Neural-network predictions for materials that may not exist (not first-principles results):

Within ML-r2SCAN with hybrid band edges, Si covered by Al₀.₅Ge₀.₅O₁.₂₇N₀.₃₂ (remark: a learned potential made the glass; this method failed a lab check) is found to have an electron barrier of 0.61 eV.
bilayer MnCoTe4 was studied in ML-r2SCAN+rVV10 (remark: this method failed a lab check), where its work of separation equals 0.512 J/m².
Within ML-r2SCAN, the (010) surface of Cd2Ti3O8 (P-1) (from the bulk band edges) is found to have an ionization energy of 6.96 eV.
PdS₃Si (No. 12) was studied in ML-HSE06, where its estimated band gap equals 2.35 eV.
SrTe(100) grown on BaHfN₂(001) was studied in ML-r2SCAN+rVV10 with HSE06 band edges, where its valence offset (film less substrate) equals -0.38 eV.
ordered CsSn₀.₅Ge₀.₅ (No. 5) (temperature: 300) was studied in ML-r2SCAN+rVV10, where its mean lattice thermal conductivity with one isotope of each element at 300 K by the Boltzmann equation in r2SCAN equals 0.248 W/(m K).
TaTiSn3Ge3 (Cmcm) was studied in ML-r2SCAN, where its shear modulus equals 58 GPa.
amorphous Ga30Te4Se66 was studied in ML-r2SCAN+rVV10 (remark: a learned potential made the glass), where its Young's modulus equals 25.7 GPa.